Properties predicted by machine learning

Rb2PdI2Br4 [I4/mmm, no. 139]
functional: ML-r2SCAN+rVV10
me*: 0.228 m_e

PtSe2 (0001) grown on Mg2V2O7 (001)
functional: ML-r2SCAN+rVV10
remark: this method failed a lab check
interfacial work of separation: 0.31 J m-2

Rb2AcOsO6 [Fm-3m], (311) surface
functional: ML-r²SCAN
work function Φ: 3.30 eV

RbAgMoO2F4 (111) [P4/nmm, no. 129], from the bulk band edges
functional: ML-r²SCAN
IP: 6.20 eV

PrTaO4 (praseodymium orthotantalate) [Cmc2_1, no. 36], (110) slab, from the bulk band edges
functional: ML-r²SCAN
remark: 4f levels left out
IP: 6.09 eV

GaAs0.5625Sb0.4375/Ge interface (substrate: Ge(110))
functional: ML-HSE06+SOC
remark: this method failed a lab check
conduction band offset (Ge relative to GaAs0.5625Sb0.4375): -0.04 eV

Lu3RhO6 [P2_1/c, no. 14], Mn(Rh)
functional: ML-r2SCAN with HSE06 band edges
remark: further charges may be stable
(+/0) donor level above the valence band: 1.25 eV

Ni2Ge/AlGaN2 (0001) metal-semiconductor junction
functional: ML-r²SCAN
energy per unit interface area: 1.73 J m-2